# Predictions of a model fitted to DFT for real and hypothetical materials (not simulated directly)

With ML-r2SCAN+rVV10, we obtain for a Zn(0001) coating on V-ended V3Si(001) (remark: this method failed a lab check) a work of separation of 2.87 J/m².
Calculations on a NiAl(110) coating on LaInO3(001) with ML-r2SCAN+rVV10 (remark: this method failed a lab check) yield a work of separation of 1.85 J/m².
Calculations on a RuAl(110) coating on MoO2(−101) with ML-r2SCAN+rVV10 (remark: this method failed a lab check) yield a work of separation of 2.05 J/m².
With ML-r2SCAN+rVV10, we obtain for a Rh(111) coating on B2O3(01−11) (remark: this method failed a lab check) a work of separation of 0.53 J/m².
Calculations on TiAl(101) on NiSi(011) (MnP structure) with ML-r2SCAN+rVV10 (remark: this method failed a lab check) yield a work of separation of 3.28 J/m².
Calculations on Na(110) on ReB2(10−10) (rhenium diboride structure) with ML-r2SCAN+rVV10 (remark: this method failed a lab check) yield a work of separation of 1.74 J/m².
With ML-r2SCAN+rVV10, we obtain for a Pt3Sn(111) coating on 4H-type SiC(11−20) (remark: this method failed a lab check) a work of separation of 3.04 J/m².
Calculations on a Mo(110) coating on BaO-ended BaZrO3(001) with ML-r2SCAN+rVV10 (remark: this method failed a lab check) yield a work of separation of 0.93 J/m².
With ML-r2SCAN+rVV10, we obtain for a Hf(0001) coating on ZrN(001) (remark: this method failed a lab check) a work of separation of 3.04 J/m².
Calculations on a Tl(0001) coating on W-ended WC(0001) with ML-r2SCAN+rVV10 (remark: this method failed a lab check) yield a work of separation of 2.06 J/m².
With ML-r2SCAN+rVV10, we obtain for a Pd(001) coating on TaSi2(10−11) (remark: this method failed a lab check) a work of separation of 4.53 J/m².
With ML-r2SCAN+rVV10, we obtain for AgMg(110) on SiO2(111) (α-cristobalite structure) (remark: this method failed a lab check) a work of separation of 0.98 J/m².